Machine-learning estimates, not calculations

ThIr5(0001) (P6/mmm)/IrO2(110) (P4_2/mnm) stack | ML-r2SCAN+rVV10 | ideal work of separation 3.43 J/m2
Cs(110) (Im-3m)/ScPd3(100) (Pm-3m) stack | ML-r2SCAN+rVV10 | ideal work of separation 1.25 J/m2
Nb(110) (Im-3m)/TeO3(0001) (R-3c) stack | ML-r2SCAN+rVV10 (remark: this method failed a lab check: work of separation) | ideal work of separation 6.75 J/m2
Ti5Al2C3(0001) (R-3m)/MnIr(110) (P4/mmm) stack | ML-r2SCAN+rVV10 | ideal work of separation 4.93 J/m2
P63/mmc Ta2AlC(0001) on Pm-3m MgPd(111) | ML-r2SCAN+rVV10 | ideal work of separation 3.83 J/m2
InS(101) (Pnnm)/4H SiC(0001)B stack | ML-r2SCAN+rVV10 | ideal work of separation 1.74 J/m2
NbIr(100) (P4/mmm)/CaSnF6(11-20) (R-3) stack | ML-r2SCAN+rVV10 (remark: this method failed a lab check: work of separation) | ideal work of separation 2.73 J/m2
Pd(110) (Fm-3m)/KO(110) (Cmce) stack | ML-r2SCAN+rVV10 (remark: this method failed a lab check: work of separation) | ideal work of separation 1.21 J/m2
Al(001) on K-ended KMgF3(001) (cubic perovskite structure) | ML-r2SCAN+rVV10 (remark: this method failed a lab check: a work of adhesion's change between two substrates) | ideal work of separation 0.25 J/m2
LaRh2(111) (Fd-3m)/PdSb2(111) (Pa-3) stack | ML-r2SCAN+rVV10 | ideal work of separation 2.85 J/m2
Sb2Te2Se(0001) (R-3m)/KrF2(101) (I4/mmm) stack | ML-r2SCAN+rVV10 | ideal work of separation 0.31 J/m2
I4/mmm Ba2ZrO4(001) on P-3m1 SrZn2P2(0001) | ML-r2SCAN+rVV10 | ideal work of separation 0.78 J/m2